ML-r2SCAN gives MgCu<sub>2</sub>Pd<sub>10</sub> (space group R3m) a ρ·λ of 9.0 ×10⁻¹⁶ Ω m².
ML-r²SCAN+rVV10 gives the neutral V<sub>Se</sub> defect in ordered As<sub>2</sub>Se<sub>2.25</sub>S<sub>0.75</sub> (space group P-1) (Se-rich) a total magnetic moment change ΔM of 0.00 μB.
ML-r2SCAN predicts that Sc2NbCu3Si4Ir (space group P6/m) has a volume of 14.8 Å³/atom.
ML-r²SCAN+rVV10 predicts that ordered Ba<sub>0.25</sub>Sr<sub>0.75</sub>O (space group Cmmm) (at 300 K) has a median group velocity of heat-carrying phonons of 2.83 km/s.
ML-r2SCAN predicts that Pd<sub>2</sub>NbIn (space group Fm-3m) has a reflectance at a wavelength of 650 nm of 47.2 %.
ML-r2SCAN gives TiNb<sub>5</sub>Ga<sub>6</sub>Rh<sub>2</sub> (space group C2) a lowest unscreened intraband plasma energy over electric-field directions of 2.02 eV.
ML-HSE06+D3 gives Li<sub>2</sub>HgSiTe<sub>2</sub>Se<sub>2</sub> (space group C2) a density ρ of 5.39 g cm⁻³.
ML-r2SCAN gives Hf<sub>3</sub>MnNi<sub>2</sub> (space group P4/mmm) a Debye characteristic temperature of 303 K.
ML-r2SCAN gives La3Al3Fe9SiB2 (space group P42mc) a ρ<sub>0λ</sub> along the best axis of 23.5 ×10⁻¹⁶ Ω m².
ML-r2SCAN gives Cs2SrF4 (space group I4/mmm) an energy offset between the first and second valence bands of 0.000 eV.
ML-r2SCAN predicts that La<sub>8</sub>CoSi<sub>3</sub>Pb<sub>3</sub>O (space group P6<sub>3</sub>mc) has a predicted band gap in the presence of spin-orbit coupling of 0.00 eV.
ML-r2SCAN predicts that the neutral V<sub>O</sub> defect in LaZnB<sub>3</sub>O<sub>7</sub> (space group Cmme) has a change in total cell magnetization due to one vacancy of -0.001 μB.
ML-r2SCAN predicts that RhZnGa<sub>4</sub> (space group I4/mcm) has a C13 of 81 GPa.
ML-r²SCAN+rVV10 with HSE06 band edges predicts that orthorhombic YGe<sub>3</sub>(010) on cubic In<sub>2</sub>O<sub>3</sub>(100) (remark: this method failed a lab check) has a barrier height Φ<sub>Bp</sub> of 3.14 eV.
ML-r²SCAN+rVV10 gives bcc W(110) with a D03 Fe<sub>3</sub>Si(100) overlayer a shortest interatomic distance across the interface of 2.46 Å.
ML-r2SCAN predicts that La<sub>4</sub>As<sub>2</sub>In<sub>3</sub> (space group C2/m) has an absorptive part of the interband relative permittivity at 5 eV of 7.91.
ML-r2SCAN gives ScPdIn<sub>5</sub> (space group P4/mmm) an absorptive part of the interband relative permittivity at 3 eV of 14.6.
ML-r2SCAN gives Y5Zr2Cu2Pd12Rh (space group P4/mmm) an absorptive part of the interband relative permittivity at 3 eV of 15.2.
ML-r2SCAN predicts that YCu2Sn2 (space group P4/nmm) has an average imaginary part of the interband relative permittivity (800–2500 nm) of 25.3.
ML-r²SCAN+rVV10 shifted to the HSE06 gap gives K<sub>4</sub>AgI<sub>5</sub> (space group I4) a n<sub>∞</sub> of 1.81.
ML-r2SCAN predicts that Ta2Ti2In (space group I4/mmm) has a width of the hyperbolic region of 0.000 eV.
ML-r²SCAN, against HSE06's band edges gives the Ni<sub>In</sub> defect in InS (indium monosulfide) (space group Pnnm) a deepest defect energy level (above the VBM or below the CBM, whichever is closer) of 0.92 eV.
ML-r2SCAN gives Rh4PtZn5 (space group P4/mmm) a K of 197 GPa.
ML-r²SCAN+rVV10 and r²SCAN predicts that Au<sub>3</sub>TaSe<sub>4</sub> (space group P-43m) has a highest thickness coupling coefficient k_t² of 0.52 %.
ML-r²SCAN+rVV10 and r²SCAN gives monoclinic Tl2LiBP2 (space group C2/m, No. 12) an electron polaron stabilization energy of 15 meV.
ML-r2SCAN gives Sr2InNbO6 (space group P21/c) (at 300 K) a phonon thermal conductivity (κ<sub>ph</sub>) of 3.7 W/(m K).
ML-r2SCAN gives LaMg<sub>10</sub>Zn<sub>24</sub>Sn<sub>3</sub> (space group R-3m) a negative of the ratio of the real to the imaginary part of the permittivity at 633 nm of 0.95.
ML-r2SCAN gives Li<sub>2</sub>Rh<sub>4</sub>InSb<sub>3</sub> (space group P-4m2) an imaginary relative permittivity (2nk) at 633 nm of 13.9.
ML-r2SCAN predicts that ScNi<sub>3</sub>B (space group Pm-3m) has a speed of sound (longitudinal) of 5.95 km/s.
ML-r2SCAN predicts that Zr3CuGa8 (space group R3m) has a maximum plasma frequency of 3.27 eV.
ML-r2SCAN predicts that LaFeRuSi<sub>2</sub> (space group I-4m2) has a maximum local spin magnetic moment μ<sub>spin</sub> within a sphere of 2.28 μB.
ML-r2SCAN predicts that Co<sub>3</sub>PbB (space group C2/m) has an elastic anisotropy index Aᵁ of 1.13.